1. amorphous Sn63Hf19Co18 oxide: ML-r2SCAN+rVV10 (remark: a learned potential made the glass) average coordination number of the cations 5.81